Values estimated by a neural network for known or invented materials (not simulated directly):

ML-r2SCAN+rVV10 with HSE06 band edges run on cubic Li2Se(111)/orthorhombic Ag2SO4(111) stack finished: valence offset (film less substrate) = 0.90 eV
ML-r2SCAN+rVV10 run on orthorhombic BaZnF4(010) on a monoclinic SrBi2O4(100) substrate (remark: this method failed a lab check) finished: work of separation = 0.34 J/m²
ML-HSE06 with spin–orbit coupling run on In0.1875Al0.8125As0.125P0.875/AlAs0.8125Sb0.1875 on AlAs0.4375Sb0.5625(001) (remark: this method failed a lab check) finished: hole barrier from the first layer into the second = -0.31 eV
ML-r2SCAN meta-GGA run on PbHfO4 [P2/c] finished: bulk modulus = 162 GPa
ML-HSE06 with spin–orbit coupling run on GaAs1−xSbx (x = 0.875)/AlAs1−xSbx (x = 0.8125) heterojunction (substrate: In0.375Al0.625As(001)) (remark: this method failed a lab check) finished: hole barrier from the first layer into the second = 0.51 eV
ML-r2SCAN+rVV10 run on Mg4CdSe5 [Cmc21], temperature: 300 finished: mean lattice thermal conductivity with one isotope of each element at 300 K by the Boltzmann equation in r2SCAN = 6.7 W/(m K)
ML-r2SCAN+rVV10 with HSE06 band edges run on orthorhombic MgB7(001)/rhombohedral SnSb2Te4(0001) stack finished: valence offset (film less substrate) = -0.93 eV
ML-r2SCAN+rVV10 run on Li4Ho3ScTe8 [R-3m] finished: shear modulus = 24.4 GPa